Within ML-r2SCAN meta-GGA, FeIrP4 in P2/m (at 300 K) is found to have a median speed (heat carriers) of 3.8 km/s.
RbH2AsO4 in Fdd2 (at 300 K) was studied in ML-r2SCAN meta-GGA, where its median speed (heat carriers) equals 1.8 km/s.
Within ML-r²SCAN+rVV10, AuCs2MnSe4 in Amm2 (T = 300 K) is found to have a median speed (heat carriers) of 1.2 km/s.
Within ML-r²SCAN+U, La3AlO7 in P212121 (at 300 K) is found to have a median speed (heat carriers) of 2.7 km/s.
ordered K0.125Na0.875BiS2 in Imma (T = 300 K) was studied in ML-r²SCAN+rVV10, where its median speed (heat carriers) equals 1.8 km/s.
Within ML-r²SCAN+U, Mg3NiO9Ru2 in P63/mmc (T = 300 K) is found to have a median speed (heat carriers) of 3.7 km/s.
Within ML-r²SCAN+U+rVV10, O2PZn in P2/c (T = 300 K) is found to have a median speed (heat carriers) of 2.4 km/s.
Within ML-r²SCAN+U, BeGeMn2O6 in R3 (T = 300 K) is found to have a median speed (heat carriers) of 4.2 km/s.
BeGaInO4 in Pnma (T = 300 K) was studied in ML-r2SCAN meta-GGA, where its median speed (heat carriers) equals 3.7 km/s.
Within ML-r2SCAN meta-GGA, Al3LiO5 in C2/c (T = 300 K) is found to have a median speed (heat carriers) of 5.4 km/s.
O3PbV in Imma (T = 300 K) was studied in ML-r²SCAN+U, where its median speed (heat carriers) equals 2.1 km/s.
Within ML-r2SCAN meta-GGA, CuMo6O36OsSb6 in P21/m (T = 300 K) is found to have a median speed (heat carriers) of 2.7 km/s.
BrSb in C2/m (T = 300 K) was studied in ML-r²SCAN+rVV10, where its median speed (heat carriers) equals 1.3 km/s.
Within ML-r²SCAN+U, NiPtTeO6 in P42nm (at 300 K) is found to have a median speed (heat carriers) of 3.3 km/s.
Ba4O12SnTi3 in R-3m (T = 300 K) was studied in ML-r²SCAN+U, where its median speed (heat carriers) equals 2.9 km/s.
Within ML-r2SCAN meta-GGA, KNaO3Ti in C2/c (T = 300 K) is found to have a median speed (heat carriers) of 3.3 km/s.
Ga3O6Y in C2/m (T = 300 K) was studied in ML-r²SCAN+U, where its median speed (heat carriers) equals 3.3 km/s.
ZnMnMgS4 in Imma (at 300 K) was studied in ML-r2SCAN meta-GGA, where its median speed (heat carriers) equals 3.2 km/s.
Within ML-r2SCAN meta-GGA, ErCuOS in R-3m (at 300 K) is found to have a median speed (heat carriers) of 2.3 km/s.
Within ML-r2SCAN meta-GGA, MoO6Y2 in P42/mnm (T = 300 K) is found to have a median speed (heat carriers) of 3.2 km/s.
Within ML-r²SCAN+U, NbO7PPb2 in Cm (T = 300 K) is found to have a median speed (heat carriers) of 1.8 km/s.
Within ML-r²SCAN+rVV10, BiScSe3 in Pnma (T = 300 K) is found to have a median speed (heat carriers) of 1.5 km/s.
Within ML-r2SCAN meta-GGA, La2AuS4 in P21/c (at 300 K) is found to have a median speed (heat carriers) of 1.7 km/s.
Within ML-r²SCAN+rVV10, H2K2Se in C2/c (T = 300 K) is found to have a median speed (heat carriers) of 1.8 km/s.